The following values are all machine-learning estimates of the named functional's results, rather than calculations or measurements. Some random noise has been added.

Surrogate HSE06 puts the binding energy (energy released when two neutral defects form a neutral pair) for the Sb_O substitutional defect and the F-on-O substitution on neighbouring sites in tetragonal SrTiO3 at 2.0 eV.
The surrogate r2SCAN functional places the work of separation (relaxed separated slabs minus the joined interface, per unit area, with the impurity on its preferred side) for the Ag(111)/CuAl2-type Ni2B(112) interface with B at 4.2 atoms per nm² (remark: not checked against measurements) at about 2.1 J/m².
Surrogate r2SCAN puts the interfacial segregation energy for a substitutional Se atom located at the Si(001)/HfN boundary (remark: an idealized interface) at -0.9 eV.
The surrogate HSE06 functional places the defect-pair binding energy for Y at a site normally held by In and interstitial Na in adjacent positions in the InP lattice (remark: all defects neutral) at 0.2 eV.
The surrogate r2SCAN number for the energy of segregation (dopant at the optimal interface site minus dopant in the semiconductor) of Mo at an interstitial site at the interface between V and Ge(001) (remark: an idealized interface) is -3.7 eV.
Method: surrogate HSE06; property: binding energy (drop in energy from two distant neutral defects to one neutral pair); structure: the nearest-neighbour pair of substitutional Ru on the Si site and substitutional Sn on the Si site in SiGe; value: about -0.04 eV.
Based on surrogate HSE06, the binding energy (drop in energy from two distant neutral defects to one neutral pair) for Bi at a site normally held by O with interstitial Li as its nearest neighbour in orthorhombic Si2N2O is estimated at 3.0 eV.
For a system consisting of the Sn-on-Si substitution at the interface of Si(001) with an overlayer of Pd (fcc) (remark: an idealized interface), the surrogate r2SCAN dopant segregation energy (best interface site relative to the semiconductor interior, negative if the interface is preferred) is -0.5 eV.
